Wherever a method is named below, the value is a machine-learned estimate of what it would give, not a calculation or measurement. Some random noise has been added.

In this work, the interfacial segregation energy (energy at the preferred interface site, taking the semiconductor interior as zero) for ErSi on Ge (110) with interstitial Pd at the interface (remark: an idealized interface) at the estimated r²SCAN level is -1.88 eV.
Estimated r²SCAN predicts the interface segregation energy for the PtSi (MnP type)/Ge (111) heterointerface hosting a single vanadium interstitial (remark: an idealized interface) to be about -1.8 eV.
Question: For an interstitial Zr atom at the interface that Si (001) forms with NiGe (remark: an idealized interface), what is the minimum segregation energy (interface minus semiconductor interior, at the most favourable site) in estimated r²SCAN? Answer: -2.5 eV.
Estimated r²SCAN predicts the best-site segregation energy (interface minus semiconductor interior) for In on Ge (110) with the Li_i defect at the interface (remark: an idealized interface) to be -0.9 eV.
The predicted impurity-modified work of separation for an overlayer of Au (111) on TiSi<sub>2</sub> (010) (C49 structure) with Ti at a dose of 9.6e14 cm^-2 at the buried interface (remark: this method has passed no lab check, and failed one on pairs that react), using estimated r2SCAN+rVV10, is 3.8 J/m².
Estimated HSE06 puts the interstitial-to-cluster binding energy for elemental silicon-I containing a single Ni interstitial attached to the vacancy-dopant cluster Sn3V (remark: all defects neutral) at 1.9 eV.
[estimated r²SCAN] The segregation energy (final minus initial energy as the dopant leaves the semiconductor interior for the best interface site) for interstitial Na at the junction of Sr<sub>5</sub>Si<sub>3</sub> and SiGe (001) (remark: an idealized interface) is about -0.8 eV.
At the estimated HSE06 level, the pairing energy (neutral pair from neutral constituents, energy released on pairing) for H_i-Zn_i in 2H-molybdenum disulfide is 1.2 eV.
Result for an interface between a-HfO<sub>2</sub> and Si (001) containing one Pd atom in an interstitial position (remark: an idealized interface; a learned potential made the glass), estimated r²SCAN level, dopant segregation energy (best interface site relative to the semiconductor interior, negative if the interface is preferred): 0.1 eV.
